Surrogate-model predictions

ML-predicted HSE06 gives the Hf_Zn–N_O complex in wurtzite ZnO (remark: shallow levels aren't counted) a transition level above valence band (+2/+1) of 0.09 eV. ML-estimated HSE06 predicts that the Si_Al–Fe_i complex in 2H-AlN (remark: shallow levels aren't counted) has a transition level above valence band (+3/+2) of 0.55 eV. ML-predicted HSE06 predicts that the I_N–v_Ga complex in wurtzite GaN has a binding energy (positive if they attract) (Fermi level at the valence band's top) of 2.78 eV. surrogate HSE06 predicts that the Al_C–Cl_C complex in cubic diamond (C) (remark: shallow levels aren't counted) has a transition level above valence band (0/-1) of 4.49 eV. ML-predicted r²SCAN gives interstitial Ru (Ru_i) diffusion in hexagonal BN (q = +2) a migration barrier of 0.77 eV. surrogate HSE06 gives the Ga_W–O_S complex in 2H-WS2 a binding energy (positive if they attract) (between neutral defects) of 0.29 eV. ML-predicted r²SCAN gives interstitial I (I_i) diffusion in monoclinic HfO2 (q = +3) a migration barrier of 2.19 eV. estimated HSE06 predicts that interstitial S (S_i) diffusion in ordered ferroelectric Hf0.5Zr0.5O2 (q = 0) has a migration barrier of 0.92 eV.